Task: estimate the ML-r²SCAN result for Li6GaSiBiO5 [C2/c] (at 300 K).
Answer: median phonon lifetime (heat-carrying modes) 9.3 ps

Q: What does ML-r²SCAN+rVV10 give for MnGeS3 [Pnma] (at 300 K)?
A: The median phonon lifetime (heat-carrying modes) is 8.1 ps.

Task: estimate the ML-r²SCAN result for RbKBa5Nb8O26 [Imm2] (at 300 K).
Answer: median phonon lifetime (heat-carrying modes) 3.77 ps

Task: estimate the ML-r²SCAN+U result for GaHfSbO6 [P4_2nm] (at 300 K).
Answer: median phonon lifetime (heat-carrying modes) 14.6 ps

Task: estimate the ML-r²SCAN result for BaGeV2O8 [C2/c] (at 300 K).
Answer: median phonon lifetime (heat-carrying modes) 4.3 ps

Q: What does ML-r²SCAN+rVV10 give for LaZnInSe3 [Pnma] (at 300 K)?
A: The median phonon lifetime (heat-carrying modes) is 3.79 ps.

Task: estimate the ML-r²SCAN result for K2Li2GeS4 [Fddd] (at 300 K).
Answer: median phonon lifetime (heat-carrying modes) 2.73 ps

Task: estimate the ML-r²SCAN+rVV10 result for YCrSe3 [P2_1/m] (at 300 K).
Answer: median phonon lifetime (heat-carrying modes) 10.9 ps